Estimated by a model fitted to DFT

When Na at a site normally held by Hf immediately neighbouring one Zr atom in place of a host Hf atom in polar orthorhombic HfO2 is calculated with ML-HSE06 (remark: shallow levels aren't counted), the transition level above valence band (+1/0) is 0.68 eV.